Surrogate-model predictions (not calculations)

B₁₃C₂(011̄2) [R3̄m] on an YSi(010) [Cmcm] substrate by ML-r2SCAN+rVV10 (remark: this method failed a lab check) -> work of separation per unit area 3.09 J/m^2
KI(110) [Fm3̄m] on a Te(101̄0) [P3₁21] substrate by ML-r2SCAN+rVV10 (remark: this method failed a lab check) -> work of separation per unit area 0.23 J/m^2
Fm-3m KCl(110) on R-3m RbErS2(0001) by ML-r2SCAN+rVV10 (remark: this method failed a lab check) -> work of separation per unit area 0.33 J/m^2
Pna21 CdP2(110) on I4/mmm Ca4P2O(001), fit 2 by ML-r2SCAN+rVV10 (remark: this method failed a lab check) -> work of separation per unit area 0.78 J/m^2
Cmcm TaB(111) on R-3m Sr3V2O8(0001) by ML-r2SCAN+rVV10 (remark: this method failed a lab check) -> work of separation per unit area 1.16 J/m^2
Cu₃TaSe₄(100) [P4̄3m] on a Se(101̄0) [P3₁21] substrate by ML-r2SCAN+rVV10 (remark: this method failed a lab check) -> work of separation per unit area 0.52 J/m^2
P-4m2 InGaP2(112) [zincblende (110)] on F-43m GaP(111)A, fit 3 by ML-r2SCAN+rVV10 (remark: this method failed a lab check) -> work of separation per unit area 1.69 J/m^2
Pt(110) [Fm3̄m] on an YSi₂(101̄0) [P6/mmm] substrate, lattice match 2 by ML-r2SCAN+rVV10 (remark: this method failed a lab check) -> work of separation per unit area 5.05 J/m^2
Fm-3m ThP(100) on P63/mmc Ru(10-10), fit 2 by ML-r2SCAN+rVV10 (remark: this method failed a lab check) -> work of separation per unit area 3.54 J/m^2
P4132 Ta3Al2C(110) on Fm-3m HgPo(100) by ML-r2SCAN+rVV10 (remark: this method failed a lab check) -> work of separation per unit area 2.39 J/m^2
Fm-3m SrF2(111) on P63/mmc PdTe(10-10) by ML-r2SCAN+rVV10 (remark: this method failed a lab check) -> work of separation per unit area 0.27 J/m^2
LaPd₃(111) [Pm3̄m] on a CoSb₃(110) [Im3̄] substrate, lattice match 2 by ML-r2SCAN+rVV10 (remark: this method failed a lab check) -> work of separation per unit area 2.19 J/m^2
RbCaF₃(100) [Pm3̄m] on a BaTe(100) [Fm3̄m] substrate by ML-r2SCAN+rVV10 (remark: this method failed a lab check) -> work of separation per unit area 0.55 J/m^2
Pd₃Te₂(010) [Cmcm] on a ScCl₃(0001) [R3̄] substrate by ML-r2SCAN+rVV10 (remark: this method failed a lab check) -> work of separation per unit area 0.30 J/m^2
W(110) [Im3̄m] on a SrMg(110) [Pm3̄m] substrate by ML-r2SCAN+rVV10 (remark: this method failed a lab check) -> work of separation per unit area 2.40 J/m^2
R-3m KHoS2(10-14) on R-3m KPrTe2(10-14) by ML-r2SCAN+rVV10 (remark: this method failed a lab check) -> work of separation per unit area 0.73 J/m^2